Machine-learning estimates, not calculations

1. I4/mcm TiSb2(101) on Fm-3m Li2S(110): ML-estimated r2SCAN+rVV10 (remark: this method failed a lab check: work of separation) work of separation 0.75 J/m²
2. film of AlGaAs₂(112) [zincblende (110)] on ThO₂(110): ML-estimated r2SCAN+rVV10 work of separation 1.44 J/m²
3. film of Ag(110) on orthorhombic CsPbBr₃(010): ML-estimated r2SCAN+rVV10 (remark: this method failed a lab check: work of separation) work of separation 0.71 J/m²
4. film of hexagonal BN(0001) on PbCl₂(001): ML-estimated r2SCAN+rVV10 work of separation 0.24 J/m²
5. film of Sm(0001) on CaSO₄(100): ML-estimated r2SCAN+rVV10 (remark: this method failed a lab check: work of separation) work of separation 1.05 J/m²
6. film of Ag₃PS₄(100) on ZnGeN₂(100): ML-estimated r2SCAN+rVV10 work of separation 0.77 J/m²
7. film of CoAl(110) on Li₂Se(110): ML-estimated r2SCAN+rVV10 (remark: this method failed a lab check: work of separation) work of separation 0.96 J/m²
8. film of PtTe₂(0001) on Ge₂Sb₂Te₅(0001): ML-estimated r2SCAN+rVV10 (remark: this method failed a lab check: work of separation) work of separation 0.43 J/m²
9. film of ZrB₁₂(111) on MnIr(110): ML-estimated r2SCAN+rVV10 work of separation 4.85 J/m²
10. film of TaN(101̄0) [P6̄m2] on BaHI(001): ML-estimated r2SCAN+rVV10 (remark: this method failed a lab check: work of separation) work of separation 0.25 J/m²
11. film of SrCO₃(001) on ScAl₃C₃(0001): ML-estimated r2SCAN+rVV10 work of separation 2.22 J/m²
12. Pnma NiSi(001) on I4/mmm In(001): ML-estimated r2SCAN+rVV10 work of separation 1.84 J/m²
13. film of Ti(0001) on YGa₂(101̄1): ML-estimated r2SCAN+rVV10 work of separation 3.1 J/m²
14. film of Hf₂Te(001) on SnSb₂Te₄(0001): ML-estimated r2SCAN+rVV10 (remark: this method failed a lab check: work of separation) work of separation 0.67 J/m²
15. film of MnPt(110) on SrPd₂(110): ML-estimated r2SCAN+rVV10 work of separation 2.89 J/m²
16. film of AuZn(110) on Li₂AgSb(110): ML-estimated r2SCAN+rVV10 (remark: this method failed a lab check: work of separation) work of separation 1.69 J/m²
17. film of YNi₂(111) on TaN(101̄0) [P6̄2m]: ML-estimated r2SCAN+rVV10 work of separation 4.29 J/m²
18. Pm-3m Ca3SnO(110) on R-3m NaInSe2(10-14): ML-estimated r2SCAN+rVV10 work of separation 1.07 J/m²
19. Fd-3m Ca2Ta2O7(110) on R-3c NdAlO3(10-14): ML-estimated r2SCAN+rVV10 work of separation 1.23 J/m²
20. film of Pd(100) on TaMoN(001): ML-estimated r2SCAN+rVV10 work of separation 2.9 J/m²
21. film of IrP₃(100) on AlAs(100): ML-estimated r2SCAN+rVV10 work of separation 1.79 J/m²
22. KMgF₃(110) with a La(001) overlayer: ML-estimated r2SCAN+rVV10 (remark: this method failed a lab check: a work of adhesion's change between two substrates) work of separation 0.68 J/m²
23. film of TiSb₂(101) on Ti₃AlC₂(0001): ML-estimated r2SCAN+rVV10 work of separation 3.35 J/m²
24. Fm-3m HgPo(110) on P-62m Pd2Si(10-10): ML-estimated r2SCAN+rVV10 work of separation 1.9 J/m²
25. film of NaCl(100) on SrMg₂Sb₂(0001): ML-estimated r2SCAN+rVV10 work of separation 0.48 J/m²
26. film of YCu₅(101̄0) on Cu(100): ML-estimated r2SCAN+rVV10 work of separation 2.78 J/m²
27. film of ThN(100) on Os(101̄1): ML-estimated r2SCAN+rVV10 work of separation 3.44 J/m²
28. film of Ni₃N(0001) on LaCuOS(101): ML-estimated r2SCAN+rVV10 (remark: this method failed a lab check: work of separation) work of separation 2.03 J/m²
29. film of hexagonal NbN(101̄0) on CaO₂(001): ML-estimated r2SCAN+rVV10 (remark: this method failed a lab check: work of separation) work of separation 0.67 J/m²
30. Al(111) on Ti5Si3(10−10) (Mn5Si3 structure): ML-estimated r2SCAN+rVV10 (remark: this method has passed no lab check, and failed one on pairs that react) work of separation 2.81 J/m²
31. Pm-3m Rb3AuO(100) on Cm InGa3N4(010) [wurtzite (11-20)]: ML-estimated r2SCAN+rVV10 work of separation 1.01 J/m²
32. film of rhombohedral LaAlO₃(101̄4) on ZnTe(110): ML-estimated r2SCAN+rVV10 work of separation 0.77 J/m²